# Approximate values from a learned model (not first-principles results)

ML-DD-RSH-CAM run on BiSb3S6 (P21/m) finished: estimated bandgap energy = 1.3 eV
ML-HSE06 run on sodium antimonate (NaSbO3) (#148) finished: estimated bandgap energy = 4.7 eV
ML-HSE06 run on As2 Cs1 Na1 O6 (#15) finished: estimated bandgap energy = 5.2 eV
ML-HSE06 run on Ca4 Cd4 N8 Ru3 (#63) finished: estimated bandgap energy = 0.0 eV
ML-HSE06 run on As3 Ga14 In7 P18 (#119) finished: estimated bandgap energy = 1.8 eV
ML-HSE06 run on Ca1 Ga1 N1 Th1 (#63) finished: estimated bandgap energy = 0.0 eV
ML-HSE06 run on O4 Rb4 Se1 Te1 (#26) finished: estimated bandgap energy = 3.1 eV
ML-HSE06 run on kröhnkite-type Na2Cd(SO4)2·2H2O finished: estimated bandgap energy = 6.3 eV
ML-HSE06 run on As3 H4 Mn1 N1 O6 (#8) finished: estimated bandgap energy = 4.1 eV
ML-HSE06 run on Ba3 Na1 S4 Si1 Sr1 (#82) finished: estimated bandgap energy = 2.0 eV
ML-HSE06 run on TiAg2H2C8O10 (#36) finished: estimated bandgap energy = 3.0 eV
ML-HSE06 run on Am2 Mo4 O16 Sr1 (#15) finished: estimated bandgap energy = 3.0 eV
ML-HSE06 run on tin tetrafluoride (SnF4) (#139) finished: estimated bandgap energy = 5.5 eV
ML-HSE06 run on LaSbO4 (P2/c) finished: estimated bandgap energy = 4.4 eV
ML-HSE06 run on S4 Sm2 Sn1 (#122) (remark: 4f levels left out) finished: estimated bandgap energy = 2.1 eV
ML-HSE06 run on In1 O6 Sb1 Ti1 (#102) finished: estimated bandgap energy = 3.6 eV
ML-HSE06 run on (C2H10N2)Br2 (#156) finished: estimated bandgap energy = 5.8 eV
ML-HSE06 run on Ag6 Li2 O9 V2 (#11) finished: estimated bandgap energy = 2.2 eV
ML-HSE06 run on Nb1 P7 Th2 Zr2 (#113) finished: estimated bandgap energy = 0.0 eV
ML-HSE06+D3 run on Ga4 H2 O2 S4 Sr1 (#164) finished: estimated bandgap energy = 3.4 eV
ML-HSE06 run on C11H17ClO2 (P-1) finished: estimated bandgap energy = 5.2 eV
ML-HSE06 run on MgCu4As2 (R-3m) finished: estimated bandgap energy = 0.0 eV
ML-HSE06 run on K2PuO3 (C2/m) finished: estimated bandgap energy = 2.8 eV
an ML model of an optimally tuned hybrid with spin-orbit coupling run on Cl2 Cs1 Li1 O8 (#166) finished: estimated bandgap energy = 10.8 eV